Machine-learning estimates, not calculations

Compound; Space group; Case; Functional; Remark; Transition level below conduction band (-1/-2) [eV]
HfO2; Pca21; defect pair of the vanadium interstitial and Mg on the Hf site; ML-hybrid DFT (HSE06); shallow levels aren't counted; 1.33